At the ML-r²SCAN level, a MoN contact to N-terminated diamond(001) shows an interface energy of -0.35 J/m^2.

At the ML-r²SCAN level, a MgPd contact to Si(111) shows an interface energy of 0.39 J/m^2.

According to ML-r²SCAN, a TiB<sub>2</sub> contact to 6H-SiC(0001) has an interface energy of 1.50 J/m^2.

According to ML-r²SCAN, a Pt<sub>2</sub>Ge contact to Si(111), with F segregated at the interface has an interface energy of -1.39 J/m^2.

According to ML-r²SCAN, an AuIn<sub>2</sub> contact to BP(001) has an interface energy of 1.12 J/m^2.

According to ML-r²SCAN, a HfB<sub>2</sub> contact to GaP(110) has an interface energy of 1.61 J/m^2.

At the ML-r²SCAN level, a TiAl contact to GaP(110) shows an interface energy of 0.12 J/m^2.

According to ML-r²SCAN, a Pd<sub>3</sub>Sn contact to Si(110), with Y segregated at the interface has an interface energy of -0.42 J/m^2.

At the ML-r²SCAN level, a W<sub>2</sub>B contact to AlGaSb<sub>2</sub>(110) shows an interface energy of 1.77 J/m^2.

At the ML-r²SCAN level, a TiCo<sub>3</sub> contact to InAlAs<sub>2</sub>(001) shows an interface energy of 1.07 J/m^2.

According to ML-r²SCAN, a TiSe contact to ZnO(0001) has an interface energy of -2.82 J/m^2.

According to ML-r²SCAN, a RhGa contact to β-Ga<sub>2</sub>O<sub>3</sub>(100) has an interface energy of 1.49 J/m^2.

According to ML-r²SCAN, CuS2 on SiGe(110) has an interface energy of -0.18 J/m^2.

At the ML-r²SCAN level, a CaAg contact to H-terminated diamond(110) shows an interface energy of -0.31 J/m^2.

According to ML-r²SCAN, an AuSn contact to BeTe(001) has an interface energy of 0.61 J/m^2.

According to ML-r²SCAN, a Lu contact to 4H-SiC(000-1) has an interface energy of 0.56 J/m^2.

At the ML-r²SCAN level, a PtTe contact to GaN(0001) shows an interface energy of 1.25 J/m^2.

According to ML-r²SCAN, a Mo<sub>2</sub>B contact to Ge(001) has an interface energy of 1.57 J/m^2.

At the ML-r²SCAN level, a Ga contact to c-BN(001) shows an interface energy of 4.28 J/m^2.

At the ML-r²SCAN level, a LaSn<sub>3</sub> contact to AlN(000-1) shows an interface energy of 1.37 J/m^2.

According to ML-r²SCAN, Zn on ZnTe(001) has an interface energy of 0.64 J/m^2.

At the ML-r²SCAN level, a Mo<sub>2</sub>S<sub>3</sub> contact to InAlP<sub>2</sub>(110) shows an interface energy of 0.57 J/m^2.

According to ML-r²SCAN, RhSi on α-Ga2O3(0001) has an interface energy of 0.71 J/m^2.

At the ML-r²SCAN level, ScCu2Ga on 6H-SiC(000-1) shows an interface energy of 1.17 J/m^2.